Approximate values from a learned model for materials that may not exist:

| Crystal | Symmetry | Method | Result |
|---|---|---|---|
| LaTi7Se8Br8 | Cm | ML-r2SCAN, quasi-harmonic to first order | r²SCAN orientation-averaged coefficient of linear thermal expansion at 300 K 16 ppm/°C |
| tetragonal ScBO₃ | P4̄m2 | ML-r2SCAN, quasi-harmonic to first order | r²SCAN orientation-averaged coefficient of linear thermal expansion at 300 K 5 ppm/°C |
| cubic ZnAl₂O₄ | Fd3̄m | ML-r2SCAN, quasi-harmonic to first order | r²SCAN orientation-averaged coefficient of linear thermal expansion at 300 K 6 ppm/°C |
| Rh3TlB | Pm-3m | ML-r2SCAN, quasi-harmonic to first order | r²SCAN orientation-averaged coefficient of linear thermal expansion at 300 K 10 ppm/°C |
| CaB2C14 | Cmm2 | ML-r2SCAN, quasi-harmonic to first order | r²SCAN orientation-averaged coefficient of linear thermal expansion at 300 K 2 ppm/°C |
| orthorhombic Na₄Li₂ZrTi₃Te₉ | Pmc2₁ | ML-r2SCAN | mean linear CTE at 300 K 22 ppm/°C |
| cubic Mn₃Fe | Pm3̄m | ML-r2SCAN | mean linear CTE at 300 K 14 ppm/°C |
| Nb3AsSe3 | P63/m | ML-r2SCAN, quasi-harmonic to first order | r²SCAN orientation-averaged coefficient of linear thermal expansion at 300 K 9 ppm/°C |
| tetragonal ZrCuGe₂ | P4/nmm | ML-r2SCAN | mean linear CTE at 300 K 11 ppm/°C |
| monoclinic Y₂OAs | P2₁/m | ML-r2SCAN, quasi-harmonic to first order | r²SCAN orientation-averaged coefficient of linear thermal expansion at 300 K 10 ppm/°C |
| rhombohedral Mg₂IrCu₃ | R3̄m | ML-r2SCAN, quasi-harmonic to first order | r²SCAN orientation-averaged coefficient of linear thermal expansion at 300 K 12 ppm/°C |
| cubic YAl₃P₄ | P4̄3m | ML-r2SCAN | mean linear CTE at 300 K 4 ppm/°C |
| orthorhombic ZrCoNi | Imma | ML-r2SCAN, quasi-harmonic to first order | r²SCAN orientation-averaged coefficient of linear thermal expansion at 300 K 10 ppm/°C |
| monoclinic Sn₂PO₄ | C2 | ML-r2SCAN | mean linear CTE at 300 K 14 ppm/°C |
| triclinic La₅Mg₂N₆ | P1 | ML-r2SCAN, quasi-harmonic to first order | r²SCAN orientation-averaged coefficient of linear thermal expansion at 300 K 9 ppm/°C |
| monoclinic Ti₅Fe₂Pd₈Sn₂Si₃ | C2/m | ML-r2SCAN+rVV10, quasi-harmonic to first order | r²SCAN orientation-averaged coefficient of linear thermal expansion at 300 K 10 ppm/°C |
| RaBe3Fe6Ge3As12Se3 | P-1 | ML-r2SCAN, quasi-harmonic to first order | r²SCAN orientation-averaged coefficient of linear thermal expansion at 300 K 10 ppm/°C |
| monoclinic ordered Hf₁.₅Zr₀.₅VGa | Pm | ML-r2SCAN, quasi-harmonic to first order | r²SCAN orientation-averaged coefficient of linear thermal expansion at 300 K 9 ppm/°C |
| tetragonal Zn₅CN₂ | I4̄m2 | ML-r2SCAN | mean linear CTE at 300 K 11 ppm/°C |
| hexagonal YZrNi₈B₂ | P6/mmm | ML-r2SCAN, quasi-harmonic to first order | r²SCAN orientation-averaged coefficient of linear thermal expansion at 300 K 10 ppm/°C |
| tetragonal ScSiGe | I4/mmm | ML-r2SCAN, quasi-harmonic to first order | r²SCAN orientation-averaged coefficient of linear thermal expansion at 300 K 13 ppm/°C |
| Mg2InAlO5 | Pmmm | ML-r2SCAN, quasi-harmonic to first order | r²SCAN orientation-averaged coefficient of linear thermal expansion at 300 K 8 ppm/°C |
| tetragonal AgBS₂ | I4̄2d | ML-r2SCAN, quasi-harmonic to first order | r²SCAN orientation-averaged coefficient of linear thermal expansion at 300 K 9 ppm/°C |
| orthorhombic CaMg₁₄Cu | Amm2 | ML-r2SCAN, quasi-harmonic to first order | r²SCAN orientation-averaged coefficient of linear thermal expansion at 300 K 20 ppm/°C |
| tetragonal Ti₈Nb₂AgN₈ | I4₁/amd | ML-r2SCAN, quasi-harmonic to first order | r²SCAN orientation-averaged coefficient of linear thermal expansion at 300 K 7 ppm/°C |
| Hf9C8O2 | R-3m | ML-r2SCAN+U | mean linear CTE at 300 K 6 ppm/°C |
| Re3MnC | P63mc | ML-r2SCAN | mean linear CTE at 300 K 6 ppm/°C |
| triclinic CoAu₃Si₈ | P1̄ | ML-r2SCAN | mean linear CTE at 300 K 9 ppm/°C |
| Ru7TiS16 | Immm | ML-r2SCAN | mean linear CTE at 300 K 7 ppm/°C |
| orthorhombic SrDy₂O₄ | Pnma | ML-r2SCAN | mean linear CTE at 300 K 10 ppm/°C |
| Na2SnO3 | Cmc21 | ML-r2SCAN, quasi-harmonic to first order | r²SCAN orientation-averaged coefficient of linear thermal expansion at 300 K 15 ppm/°C |
| rhombohedral CdCN₂ | R3̄m | ML-r2SCAN, quasi-harmonic to first order | r²SCAN orientation-averaged coefficient of linear thermal expansion at 300 K 10 ppm/°C |